Surrogate-model predictions

Formula & Functional & Remark & Work of separation [J/m²] \\
\hline
hexagonal NiAs(10-10) on a cubic LaPb₃(100) substrate & surrogate r²SCAN+rVV10 & - & 1.7 \\
anti-ThCr2Si2-type Gd₂BiO₂(001) on a tetragonal LiOH(001) substrate & surrogate r²SCAN+rVV10 & this method failed a lab check: work of separation & 1 \\
tetragonal V₈N(100) on a face-centered cubic Ag(110) substrate & surrogate r²SCAN+rVV10 & - & 2.9 \\
P3112 V6C5(0001) on Pm-3m ErMg(100) & surrogate r²SCAN+rVV10 & - & 3.8 \\
tetragonal Y₂Ge₂O₇(001) on a cubic CdTe(110) substrate & surrogate r²SCAN+rVV10 & - & 0.7 \\
hexagonal ZnS(10-10) [4H polytype] on an orthorhombic Rb₂S₃(110) substrate & surrogate r²SCAN+rVV10 & - & 0.4 \\
hexagonal Ti(10-10) on a cubic HfW₂(111) substrate & surrogate r²SCAN+rVV10 & - & 5.6 \\
film of Cu(111) on Ti-terminated 312 MAX-structured Ti₃AlC₂(0001) & surrogate r²SCAN+rVV10 & this method has passed no lab check, and failed one on pairs that react & 4.1 \\
cubic CoSi₂(111) on a tetragonal CuAlS₂(110) substrate & surrogate r²SCAN+rVV10 & this method failed a lab check: work of separation & 1 \\
cubic Laves phase YPt₂(110) on a cubic HfB₁₂(110) substrate & surrogate r²SCAN+rVV10 & - & 4.3 \\
cubic SrTl(100) on a cubic PdCu₃(110) substrate & surrogate r²SCAN+rVV10 & - & 2.5 \\
film of Ag(001) on trigonal boria-structured B₂O₃(01−11) & surrogate r²SCAN+rVV10 & this method failed a lab check: a work of adhesion's change between two substrates & 0.4 \\
film of TiN(001) on lithiophosphate-structured Li₃PO₄(110) & surrogate r²SCAN+rVV10 & this method failed a lab check: a work of adhesion's change between two substrates & 0.8 \\
full-Heusler Co₂MnAl(100) on a hexagonal Al₅C₃N(0001) substrate & surrogate r²SCAN+rVV10 & this method failed a lab check: work of separation & 2.4 \\
tetragonal BaNb₇O₉(001) on an α-Al(111) substrate & surrogate r²SCAN+rVV10 & - & 1 \\
I41/amd WB(001) on P63/m Nb3S4(10-10) & surrogate r²SCAN+rVV10 & - & 2.1 \\